Estimated by a model fitted to DFT

With estimated r2SCAN+rVV10, we obtain for holmium monotelluride (100)/Co2Al9 (001) a work of separation per unit area of 1.76 J m-2.
Calculations on Mo(110) on PbO(001) (litharge structure) with estimated r2SCAN+rVV10 (remark: this method failed a lab check: a work of adhesion's change between two substrates) yield an interface separation energy of 0.96 J m-2.
With estimated r2SCAN+rVV10, we obtain for aluminum (001) in contact with rhenium trioxide (110) (remark: this method has passed no lab check, and failed one on pairs that react) an interface separation energy of 1.59 J m-2.
With estimated r2SCAN+rVV10, we obtain for tantalum carbide (100)/titanium monoselenide (10-10) a work of separation per unit area of 0.81 J m-2.
Calculations on dirhodium phosphide (111)/Ti2Se (010) with estimated r2SCAN+rVV10 yield a work of separation per unit area of 3.01 J m-2.
With estimated r2SCAN+rVV10, we obtain for FeAl3Si2 (100)/SnF3 (100) (remark: this method failed a lab check: work of separation) a work of separation per unit area of 0.96 J m-2.
With estimated r2SCAN+rVV10, we obtain for rhodium (100)/barium hexafluorostannate (01-12) (remark: this method failed a lab check: work of separation) a work of separation per unit area of 0.58 J m-2.
With estimated r2SCAN+rVV10, we obtain for nickel carbide (10-14)/ditungsten boride (101) a work of separation per unit area of 5.73 J m-2.
With estimated r2SCAN+rVV10, we obtain for Cmcm YSi(111) on Pm-3m ZrRh3(100) a work of separation per unit area of 4.17 J m-2.
Calculations on cadmium (0001) in contact with cobalt monosilicide (001) with estimated r2SCAN+rVV10 (remark: this method has passed no lab check, and failed one on pairs that react) yield an interface separation energy of 1.7 J m-2.
With estimated r2SCAN+rVV10, we obtain for Al3Sc (111) in contact with Si-terminated lanthanum oxyorthosilicate (010) (remark: this method failed a lab check: a work of adhesion's change between two substrates) an interface separation energy of 0.97 J m-2.
Calculations on P63/mcm Hf5Si3(10-10) on P63/mmc Mg(10-10) with estimated r2SCAN+rVV10 yield a work of separation per unit area of 2.47 J m-2.
Calculations on YPd3 (111)/tungsten mononitride (10-10) with estimated r2SCAN+rVV10 yield a work of separation per unit area of 2.03 J m-2.
With estimated r2SCAN+rVV10, we obtain for hafnium tritelluride (001)/strontium hafnate (010) (remark: this method failed a lab check: work of separation) a work of separation per unit area of 0.57 J m-2.
Calculations on P42/nmc ZrO2(001) on P-3m1 MgBe2N2(0001) with estimated r2SCAN+rVV10 yield a work of separation per unit area of 1.04 J m-2.
With estimated r2SCAN+rVV10, we obtain for niobium phosphide (103)/LiGa (111) a work of separation per unit area of 1.36 J m-2.
With estimated r2SCAN+rVV10, we obtain for TiGa3 (112)/boron subphosphide (10-11) (remark: this method failed a lab check: work of separation) a work of separation per unit area of 2.89 J m-2.
Calculations on iron platinum (001)/yttrium tantalate (001) with estimated r2SCAN+rVV10 (remark: this method failed a lab check: work of separation) yield a work of separation per unit area of 1.8 J m-2.
Calculations on LaCd (110)/LaRu2 (110) with estimated r2SCAN+rVV10 yield a work of separation per unit area of 2.92 J m-2.
With estimated r2SCAN+rVV10, we obtain for TiIr3 (100)/gallium selenide (0001) [P63/mmc] (remark: this method failed a lab check: work of separation) a work of separation per unit area of 1.31 J m-2.
Calculations on Fm-3m Co2MnSn(111) on Fm-3m TiN(100) with estimated r2SCAN+rVV10 yield a work of separation per unit area of 3.17 J m-2.
Calculations on neodymium antimonide (100)/sodium bromide (100) with estimated r2SCAN+rVV10 (remark: this method failed a lab check: work of separation) yield a work of separation per unit area of 0.27 J m-2.
With estimated r2SCAN+rVV10, we obtain for molybdenum diselenide (0001)/AlInP2 (100) [zincblende (110)] a work of separation per unit area of 0.3 J m-2.
With estimated r2SCAN+rVV10, we obtain for barium stannate (100)/bismuth diselenide (100) a work of separation per unit area of 1.05 J m-2.
With estimated r2SCAN+rVV10, we obtain for Pm-3m FeNi3(110) on P63/mmc Co(10-11) a work of separation per unit area of 4.54 J m-2.
Calculations on strontium (111) in contact with Sn-terminated zirconium tin carbide (0001) with estimated r2SCAN+rVV10 (remark: this method has passed no lab check, and failed one on pairs that react) yield an interface separation energy of 2.07 J m-2.
With estimated r2SCAN+rVV10, we obtain for NdPt2 (110)/cubic zinc sulfide (110) (remark: this method failed a lab check: work of separation) a work of separation per unit area of 1.58 J m-2.
With estimated r2SCAN+rVV10, we obtain for ZrRu (100)/tetragonal molybdenum dioxide (101) a work of separation per unit area of 4.16 J m-2.
Calculations on YZn (100)/PdGa (100) with estimated r2SCAN+rVV10 yield a work of separation per unit area of 3.12 J m-2.
With estimated r2SCAN+rVV10, we obtain for rhenium (0001) in contact with Ti-terminated lead titanate (100) (remark: this method failed a lab check: a work of adhesion's change between two substrates) an interface separation energy of 2.03 J m-2.
With estimated r2SCAN+rVV10, we obtain for lithium phosphide (10-10)/cubic carbon (111) a work of separation per unit area of 1.81 J m-2.
With estimated r2SCAN+rVV10, we obtain for tungsten carbide (11-20)/aluminum fluoride (10-11) (remark: this method failed a lab check: work of separation) a work of separation per unit area of 1.06 J m-2.